## GaSb0.8125As0.1875/GaSb heterostructure on InP(001)
ML-HSE06 with spin–orbit coupling results
remark: this method failed a lab check
E_c(second layer) - E_c(first layer): 0.18 eV

## In0.125Al0.875As0.375P0.625/In0.625Ga0.375As0.0625P0.9375 heterostructure on GaAs(001)
ML-HSE06 with spin–orbit coupling results
remark: this method failed a lab check
E_c(second layer) - E_c(first layer): 0.03 eV